Neural-network predictions:

CaGa$_2$(SeO$_3$)$_4$ (P$\bar{1}$) by ML-r²SCAN → optical dielectric constant 3.40
amorphous Si76Ge10Se14 by ML-r2SCAN with HSE06's shift (remark: a learned potential made the glass; this method failed a lab check) → estimated Tauc gap 1.25 eV